crystal & symmetry & case & theory & remark & result \\
\hline
gallium(II) sulfide (GaS) & P6_3/mmc & substitutional Cl on the S site, in the growth that favours it most & ML-r2SCAN+rVV10 with HSE06 band edges & further charges may be stable & formation energy with Fermi level in mid gap 1.10 eV \\
ZnV2O6 & Pbcn & B on O's site, in the growth that favours it most & ML-r2SCAN with HSE06 band edges & further charges may be stable & formation energy with Fermi level in mid gap 2.34 eV \\
Mg3ZnO4 & P-43m & substitutional N on the O site, in the growth that favours it most & ML-r2SCAN with HSE06 band edges & further charges may be stable & formation energy with Fermi level in mid gap 3.34 eV \\
cadmium tin phosphide (CdSnP2) & I-42d & Ni at an interstitial site, in the growth that favours it most & ML-r2SCAN+rVV10 with HSE06 band edges & further charges may be stable & formation energy with Fermi level in mid gap 1.90 eV \\
Mg2RuCl6 & C2/m & Ca at an interstitial site & an ML model of the study of a defect (r2SCAN+rVV10, against HSE06's band edges) & further charges may be stable & defect's formation energy in mid-gap, under the growth that favours it 4.32 eV \\
ScAl7N8 & Cm & Mg on Al's site, in the growth that favours it most & ML-r2SCAN with HSE06 band edges & further charges may be stable & formation energy with Fermi level in mid gap 0.29 eV \\
Ca3Tl2Si3MoO13 & Cm & O self-interstitial, in the growth that favours it most & ML-r2SCAN with HSE06 band edges & further charges may be stable & formation energy with Fermi level in mid gap 1.83 eV \\
Al2Zn3Sn3As8 & I-42d & As on Sn's site, in the growth that favours it most & ML-r2SCAN with HSE06 band edges & further charges may be stable & formation energy with Fermi level in mid gap 0.92 eV \\
MnGeSi2N5 & P2_1/c & substitutional Al on the Mn site & an ML model of the study of a defect (r2SCAN, against HSE06's band edges) & further charges may be stable & defect's formation energy in mid-gap, under the growth that favours it 1.06 eV \\
RbNdMo2O8 & Pbcn & substitutional Sc on the Nd site, in the growth that favours it most & ML-r2SCAN with HSE06 band edges & further charges may be stable & formation energy with Fermi level in mid gap 0.57 eV \\
foordite (tin niobate) & - & substitutional In on the Sn site, in the growth that favours it most & ML-r2SCAN with HSE06 band edges & further charges may be stable & formation energy with Fermi level in mid gap 0.98 eV \\
Ba2Mg3O5 & Cmc2_1 & Ag at an interstitial site & an ML model of the study of a defect (r2SCAN+rVV10, against HSE06's band edges) & further charges may be stable & defect's formation energy in mid-gap, under the growth that favours it 2.64 eV \\
Na2CdO2 & C2/c & interstitial Na, in the growth that favours it most & ML-r2SCAN with HSE06 band edges & further charges may be stable & formation energy with Fermi level in mid gap 0.08 eV \\
V2O5 & Pmmn & Mg on V's site, in the growth that favours it most & ML-r2SCAN+rVV10 with HSE06 band edges & further charges may be stable & formation energy with Fermi level in mid gap 3.87 eV \\
Hg2CdTe3 & Cc & H at an interstitial site & an ML model of the study of a defect (r2SCAN+rVV10, against HSE06's band edges) & further charges may be stable & defect's formation energy in mid-gap, under the growth that favours it 1.34 eV \\
ErBi2O4Cl & P4/mmm & substitutional F on the O site, in the growth that favours it most & ML-r2SCAN with HSE06 band edges & further charges may be stable & formation energy with Fermi level in mid gap -0.70 eV \\
ZnCd3Te4 & P-43m & Cd self-interstitial, in the growth that favours it most & ML-r2SCAN+rVV10 with HSE06 band edges & further charges may be stable & formation energy with Fermi level in mid gap 1.33 eV \\
Be2OS & I-42d & substitutional As on the S site, in the growth that favours it most & ML-r2SCAN with HSE06 band edges & further charges may be stable & formation energy with Fermi level in mid gap 1.31 eV \\
RhAsTe & P2_13 & Al at an interstitial site & an ML model of the study of a defect (r2SCAN+rVV10, against HSE06's band edges) & further charges may be stable & defect's formation energy in mid-gap, under the growth that favours it 3.17 eV \\
HgCd2O3 & R-3m & substitutional Cu on the Hg site & an ML model of the study of a defect (r2SCAN, against HSE06's band edges, with one trapped carrier's self-interaction removed) & further charges may be stable & defect's formation energy in mid-gap, under the growth that favours it 0.93 eV \\
Fr2RaSrBi2 & P-4m2 & La on Sr's site & an ML model of the study of a defect (r2SCAN, against HSE06's band edges, with one trapped carrier's self-interaction removed) & further charges may be stable & defect's formation energy in mid-gap, under the growth that favours it -0.13 eV \\
aluminum thiophosphate (AlPS4) & P-1 & substitutional Ge on the Al site, in the growth that favours it most & ML-r2SCAN+rVV10 with HSE06 band edges & further charges may be stable & formation energy with Fermi level in mid gap 0.88 eV \\
CdSiP2 & I-42d & Sn on Si's site, in the growth that favours it most & ML-r2SCAN with HSE06 band edges & further charges may be stable & formation energy with Fermi level in mid gap 0.31 eV \\
tricalcium tungstate (Ca3WO6) & R-3 & Cl at an interstitial site & an ML model of the study of a defect (r2SCAN, against HSE06's band edges) & further charges may be stable & defect's formation energy in mid-gap, under the growth that favours it 3.22 eV \\
AgGaAl4S8 & P-42m & Mg on Al's site & an ML model of the study of a defect (r2SCAN+rVV10, against HSE06's band edges) & further charges may be stable & defect's formation energy in mid-gap, under the growth that favours it -0.01 eV \\
zinc oxide (ZnO) & P6_3mc & Zn self-interstitial, in the growth that favours it most & ML-r2SCAN with HSE06 band edges & further charges may be stable & formation energy with Fermi level in mid gap 0.79 eV \\
titanium disulfide (TiS2) & P-3m1 & Cd at an interstitial site, in the growth that favours it most & ML-r2SCAN+rVV10 with HSE06 band edges & further charges may be stable & formation energy with Fermi level in mid gap 0.57 eV \\
Zn3HgTe2S2 & Cm & antisite Hg on the Zn sublattice, in the growth that favours it most & ML-r2SCAN with HSE06 band edges & further charges may be stable & formation energy with Fermi level in mid gap 0.06 eV \\
HgCdS2 & P-4m2 & substitutional Bi on the S site & an ML model of the study of a defect (r2SCAN+rVV10, against HSE06's band edges) & further charges may be stable & defect's formation energy in mid-gap, under the growth that favours it 2.00 eV \\
magnesium pyrophosphate (Mg2P2O7) & C2/m & substitutional S on the P site & an ML model of the study of a defect (r2SCAN, against HSE06's band edges, with one trapped carrier's self-interaction removed) & further charges may be stable & defect's formation energy in mid-gap, under the growth that favours it 1.60 eV \\
FrCr5Se8 & C2/m & substitutional Ti on the Cr site, in the growth that favours it most & ML-r2SCAN+rVV10 with HSE06 band edges & further charges may be stable & formation energy with Fermi level in mid gap 0.26 eV \\
Ba3SnP3 & P2_1/c & substitutional Si on the P site, in the growth that favours it most & ML-r2SCAN+rVV10 with HSE06 band edges & further charges may be stable & formation energy with Fermi level in mid gap 1.84 eV \\